Estimates from a network trained on simulations for real and hypothetical materials:

When a (010)-oriented KBiCl$_4$ surface (P2/c) is calculated with an ML model of the study of adsorption in HSE06+D4 (starting from r2SCAN's structures), the adsorption energy E$_{ads}$ of CO calculated using HSE06 with the D4 dispersion correction is -0.24 eV.
When a (100)-oriented PbVO$_3$ surface (Pnma) is calculated with an ML model of the study of adsorption in HSE06 (starting from r2SCAN's structures), the E$_{ad}$ of H using HSE06 is -0.25 eV.
We ran ML-DFT (r2SCAN) on a (0001)-oriented Pa$_2$LaN$_3$ surface (P$\bar{3}$m1) and found that its r²SCAN ΔE$_{ads}$(H) is -0.97 eV.
When a (010)-oriented NbSnO$_4$ surface (Cmmm) is calculated with an ML model of the study of adsorption in HSE06+D4 (starting from r2SCAN's structures), the F* adsorption energy ΔE$_{ads}$ (hybrid DFT, HSE06+D4) is -0.82 eV.